These notes report only estimates from a machine-learned model of what the named methods would give, not calculations or measurements. Some random noise has been added.

With the ML-DFT (r2SCAN) functional, the bulk-to-interface transfer energy (dopant energy at the best interface site minus that in the semiconductor) for the nickel interstitial located at the Si(001)/V₃Ge boundary (remark: an idealized interface) works out to -1.8 eV.
The energy of segregation (dopant at the optimal interface site minus dopant in the semiconductor) that ML-DFT (r2SCAN) assigns to a single nitrogen interstitial at the plane of contact between LaGe (relaxed from COD 7222537) and Si(110) (remark: an idealized interface) is -2.4 eV.
Modelling substitutional sulfur at an interface site in the LaRh₂/SiGe(001) stack (remark: an idealized interface) with ML-DFT (r2SCAN), one finds that the dopant segregation energy (best interface site relative to the semiconductor interior, negative if the interface is preferred) is -2.6 eV.
Checked the ML-DFT (r2SCAN) best-site segregation energy for one zinc atom in an interstitial position located at the Si(001)/Ni₃Ge boundary (remark: an idealized interface) and got -1.5 eV.
Density functional theory with ML-DFT (r2SCAN) puts the minimum segregation energy (interface minus semiconductor interior, at the most favourable site) for one nickel atom in an interstitial position in the interfacial region of CuSe₂/Si(001) (remark: an idealized interface) at about -0.6 eV.
The table lists the ML-DFT (r2SCAN) interfacial segregation energy (energy at the preferred interface site, taking the semiconductor interior as zero) for an interface between YPd₃ and Si(001) containing carbon on a host lattice site (remark: an idealized interface) as -0.8 eV.
For a system consisting of an interstitial lithium atom sitting between the a-HfTiO₄ film and the Si(001) surface (remark: an idealized interface; a learned potential made the glass), the ML-DFT (r2SCAN) segregation energy is -1.83 eV.
Modelling arsenic occupying one Si site at the interface between Pd₅B₂ (relaxed from COD 1525620) and Si(001) (remark: an idealized interface) with ML-DFT (r2SCAN), one finds that the segregation energy per dopant atom is -1.4 eV.
In the case of interstitial iron at the interface between a-Tm₀.₇Al₀.₃O₀.₉₁N₀.₃₉ and SiGe₃(001) (remark: an idealized interface; a learned potential made the glass), the dopant segregation energy (positive if the dopant prefers the semiconductor interior to every interface site) from ML-DFT (r2SCAN) is -2.3 eV.
ML-DFT (r2SCAN) predicts the interfacial segregation energy for an extra boron atom between lattice sites placed at the Sn-on-Si(001) interface (remark: an idealized interface) to be -2.0 eV.
System: the Co_i defect sitting between the Ga film and the Si(111) surface (remark: an idealized interface); functional: ML-DFT (r2SCAN); segregation energy per atom (most stable interface position minus a position inside the semiconductor): -1.86 eV.
